Machine-learning estimates, not calculations

estimated HSE06 gives the Si_B-Zn_B pair in h-BN (remark: shallow levels aren't counted) a thermodynamic charge transition level (0/-1) from the valence band of 4.27 eV. estimated HSE06 gives the Ba_Hf-P_O pair in monoclinic HfO2 (space group P21/c) (remark: shallow levels aren't counted) a +5/+3 thermodynamic level (from VBM) of 1.47 eV. ML-HSE06 gives carbon on the aluminum site next to a sulfur atom occupying a nitrogen site in wurtzite AlN (remark: shallow levels aren't counted) a +2/+1 charge-state transition energy above the VBM of 3.09 eV. ML-predicted HSE06 predicts that a Ca atom occupying a Zr site next to Sb in place of one Zr atom in baddeleyite (ZrO2) (remark: shallow levels aren't counted) has a -1/-3 thermodynamic level (from VBM) of 3.93 eV. surrogate HSE06 gives a complex of substitutional Ba on the Al sublattice and substitutional Ti on the Al sublattice in α-Al2O3 (remark: shallow levels aren't counted) a 0/-1 level relative to the VBM of 4.79 eV. ML-estimated HSE06 gives an empty S lattice site directly beside Nb at a site normally held by Zn in zinc-blende ZnS (remark: shallow levels aren't counted) a transition level for 0/-1 relative to the VBM of 2.44 eV. estimated HSE06 gives a nearest-neighbor pair of a potassium interstitial and niobium replacing a silicon atom in quartz (SiO2) (space group P3221) (remark: shallow levels aren't counted) an energy of the 0/-1 transition above the valence band top of 7.33 eV. ML-estimated HSE06 gives the nearest-neighbour configuration of Sc occupying one Si site and the Cu_Zr substitutional defect in zircon-type ZrSiO4 (remark: shallow levels aren't counted) a ε(-1/-2) − E_V of 1.5 eV. ML-estimated HSE06 gives the La_Zn-V_O complex in InGaZnO4 (space group P2/m) (an ordered alloy) (remark: shallow levels aren't counted) a thermodynamic charge transition level (+3/+1) from the valence band of 2.18 eV. ML-predicted HSE06 gives Mn on Ga's site next to Y on Ga's site in beta-Ga2O3 (space group C2/m) (remark: shallow levels aren't counted) a +1/0 thermodynamic level (from VBM) of 1.69 eV. ML-estimated HSE06 gives a complex of Li on the Ge sublattice and an interstitial Be atom at nearest-neighbour separation in α-quartz GeO2 (remark: shallow levels aren't counted) a ε(+1/0) referenced to the valence band edge of 2.12 eV. surrogate HSE06 predicts that Cl on Te's site next to Sn on Zn's site in ZnTe (space group F-43m) (remark: shallow levels aren't counted) has a transition level above valence band (+3/+1) of 0.33 eV. ML-HSE06 gives the Be_Ge-Pt_Ge pair in germanium (remark: shallow levels aren't counted) a ε(-1/-2) − E_V of 0.53 eV. ML-predicted HSE06 predicts that substitutional scandium on the titanium sublattice beside magnesium at a titanium site in anatase TiO2 (remark: shallow levels aren't counted) has an energy of the -1/-3 transition above the valence band top of 1.36 eV. ML-estimated HSE06 predicts that the Si_O-Cl_i complex in wurtzite BeO (remark: shallow levels aren't counted) has a +5/+4 ionization level above the VBM of 1.39 eV. ML-predicted HSE06 predicts that substitutional P on the Se site next to Ti at a site normally held by W in 2H-WSe2 (space group P63/mmc) (remark: shallow levels aren't counted) has a thermodynamic -2/-3 level above the valence band of 1.33 eV. ML-estimated HSE06 gives the 1NN complex of the Mg_Y substitutional defect with interstitial F in bixbyite Y2O3 (remark: shallow levels aren't counted) a position of the -1/-2 level above the VBM of 1.76 eV. ML-predicted HSE06 gives the Ta_Si-Co_i pair in 4H-SiC (remark: shallow levels aren't counted) a thermodynamic charge transition level (+1/0) from the valence band of 2.05 eV. surrogate HSE06 predicts that C on O's site next to interstitial Mn in Hf0.5Zr0.5O2 in hafnia's polar orthorhombic form, with Hf and Zr in alternate (001) planes (remark: shallow levels aren't counted) has a ε(0/-1) − E_V of 3.42 eV. ML-predicted HSE06 predicts that a complex of a P atom occupying a Mg site and Sr replacing a Mg atom in rock-salt MgO (remark: shallow levels aren't counted) has an energy of the -2/-3 transition above the valence band top of 6.42 eV. ML-HSE06 gives a nearest-neighbor pair of Sr at a B site and N at an As site in zinc-blende BAs (remark: shallow levels aren't counted) a +1/0 charge-state transition energy above the VBM of 0.41 eV. ML-HSE06 predicts that an As_Si substitution next to an extra, interstitial Cu atom in diamond cubic Si (space group Fd-3m) (remark: shallow levels aren't counted) has a thermodynamic +2/+1 level above the valence band of 0.57 eV. ML-HSE06 predicts that an extra Mn atom between lattice sites as a nearest neighbour of one N atom in place of a host C atom in diamond (remark: shallow levels aren't counted) has a ε(+1/0) referenced to the valence band edge of 3.23 eV. ML-estimated HSE06 predicts that interstitial Cu next to interstitial Ga in wurtzite GaN (remark: shallow levels aren't counted) has a +4/+2 thermodynamic level (from VBM) of 1.19 eV.